Surrogate-model predictions

ML-hybrid DFT (HSE06) run on β-gallium oxide, diffusion of the Na_{Ga}-V_{Ga} complex, -5 charge state finished: migration barrier = 1.97 eV
ML-estimated DFT (r2SCAN) run on rutile titanium dioxide, diffusion of the F_{O}-V_{O} complex, +1 charge state finished: migration barrier = 1.85 eV
estimated hybrid DFT (HSE06) run on SiC (space group F-43m), H migration by the vacancy mechanism, 3C, on C's site, paired with a vacancy of C, charge -1 finished: migration barrier = 3.39 eV
surrogate hybrid DFT (HSE06) run on zinc blende ZnTe, migration of the N interstitial, +1 charge state finished: migration barrier = 0.9 eV
estimated DFT (r2SCAN) run on corundum alumina, migration of the Sb interstitial, +1 charge state finished: migration barrier = 1.98 eV
ML-predicted DFT (r2SCAN) run on zinc blende ZnSe, migration of the Ge interstitial, neutral finished: migration barrier = 0.65 eV
surrogate DFT (r2SCAN) run on YOF (space group R-3m), Na migration by the vacancy mechanism, rhombohedral, on Y's site, paired with a vacancy of Y, charge -5 finished: migration barrier = 2.67 eV
ML-estimated hybrid DFT (HSE06) run on Si (space group Fd-3m), B migration by the vacancy mechanism, diamond-cubic, on Si's site, paired with a vacancy of Si, charge -2 finished: migration barrier = 2.32 eV